Estimates, from a fitted model

# ML-estimated bandgap [eV]; ML-estimated mean atomic volume [Å³ per atom]; ML-estimated bulk modulus K [GPa]; ML-estimated heat of formation [eV/at.]
EuHF: 2.21, 14.7, 55, -2.46
CsCd$_{0.2}$Mn$_{0.8}$Cl$_3$: 4.83, 28, 25.6, -1.94
LaMg$_2$H$_7$Li: 2.88, 10.4, 49.3, -0.43
KCrTe$_2$: 0.81, 29, 35.9, -0.74
Mg5P6Cu2O24: 3.26, 11.3, 81, -2.58
Tl2Se0.2O0.8 (P-3m1): 0.89, 25, 21.1, -0.55
Mn$_{0.12}$Zn$_{0.88}$O: 3.28, 12.1, 138, -1.83
Cd$_{0.7}$Mg$_{0.3}$Se: 2.46, 27, 51, -0.94
KLi$_5$O$_3$: 5.74, 10.3, 64, -1.91
Al$_{0.56}$In$_{0.0285}$C$_{0.0015}$Ga$_{0.41}$N: 4.44, 11.0, 196, -1.20
Rb$_{0.02}$Tl$_{3.98}$CdI$_6$: 2.80, 37, 15.8, -0.66
NaFe$_3$Cl$_2$O$_4$: 2.01, 15.4, 52, -1.62
Pr$_4$Ge$_9$Se$_3$Br$_3$N$_{13}$: 2.66, 17.3, 73, -0.83
SrNb4O11: 3.47, 13.1, 161, -2.99
AgAs$_{0.6}$P$_{14.4}$ (P$\bar{1}$, no. 2): 1.40, 21, 29.7, -0.05
AlAs0.8Sb0.2: 1.77, 24, 71, -0.51